orthorhombic Cs<sub>2</sub>Te [Pnma, orthorhombic], at T = 300 K | ML-r2SCAN+rVV10 | isotopically pure lattice thermal conductivity: 0.4 W/m·K
monoclinic Bi<sub>3</sub>Ta<sub>12</sub>O<sub>32</sub>(AsO<sub>4</sub>) [Cm, monoclinic], at T = 300 K | ML-DFT (r2SCAN) | isotopically pure lattice thermal conductivity: 1.8 W/m·K
tetragonal CaGa<sub>2</sub>Te<sub>4</sub> [I-4, tetragonal] | ML-DFT (r2SCAN) | average lattice thermal conductivity κ<sub>L</sub> at 300 K without isotope scattering (Boltzmann transport equation, r2SCAN): 0.6 W/m·K
monoclinic Zn(IO<sub>3</sub>)<sub>2</sub> [P2<sub>1</sub>, monoclinic], at T = 300 K | ML-DFT (r2SCAN) | isotopically pure lattice thermal conductivity: 1.7 W/m·K
tetragonal TiSc(AsO<sub>4</sub>)<sub>2</sub> [I-4m2, tetragonal], at T = 300 K | ML-r2SCAN+U | isotopically pure lattice thermal conductivity: 5 W/m·K
monoclinic La<sub>2</sub>Ta<sub>2</sub>In<sub>2</sub>NCl<sub>9</sub> [P2<sub>1</sub>, monoclinic], at T = 300 K | ML-DFT (r2SCAN) | isotopically pure lattice thermal conductivity: 0.5 W/m·K
triclinic Mg<sub>24</sub>BeHg<sub>9</sub>Mo<sub>3</sub>S<sub>37</sub> [P1, triclinic] | ML-r2SCAN+rVV10 | average lattice thermal conductivity κ<sub>L</sub> at 300 K without isotope scattering (Boltzmann transport equation, r2SCAN): 1.3 W/m·K
ikaite (CaCO<sub>3</sub>·6H<sub>2</sub>O) | ML-DFT (r2SCAN) | average lattice thermal conductivity κ<sub>L</sub> at 300 K without isotope scattering (Boltzmann transport equation, r2SCAN): 1.9 W/m·K
orthorhombic NaZnMoO<sub>4</sub>(OH) [Pnma, orthorhombic], at T = 300 K | ML-DFT (r2SCAN) | isotopically pure lattice thermal conductivity: 1.7 W/m·K
Tl3AsS3 [P213], temperature: 300 | ML-r2SCAN+rVV10 | average lattice thermal conductivity κ<sub>L</sub> at 300 K without isotope scattering (Boltzmann transport equation, r2SCAN): 0.3 W/m·K
Mn2MoF7 [C2/m], at 300 K | ML-r2SCAN+U | isotopically pure lattice thermal conductivity: 2.7 W/m·K
orthorhombic Na<sub>2</sub>CuO<sub>2</sub> [Immm, orthorhombic], at T = 300 K | ML-DFT (r2SCAN) | isotopically pure lattice thermal conductivity: 12 W/m·K
K2RbNa2Ag4P3S12 [I-42m] | ML-DFT (r2SCAN) | average lattice thermal conductivity κ<sub>L</sub> at 300 K without isotope scattering (Boltzmann transport equation, r2SCAN): 0.4 W/m·K
orthorhombic Ba<sub>3</sub>InAs<sub>5</sub> [I2<sub>1</sub>2<sub>1</sub>2<sub>1</sub>, orthorhombic] | ML-r2SCAN+rVV10 | average lattice thermal conductivity κ<sub>L</sub> at 300 K without isotope scattering (Boltzmann transport equation, r2SCAN): 1.2 W/m·K
triclinic Cs<sub>2</sub>K<sub>2</sub>NaLiP<sub>18</sub> [P1, triclinic], at T = 300 K | ML-DFT (r2SCAN) | isotopically pure lattice thermal conductivity: 0.28 W/m·K
Ca3(BO3)P [P63/mmc], at 300 K | ML-DFT (r2SCAN) | isotopically pure lattice thermal conductivity: 3 W/m·K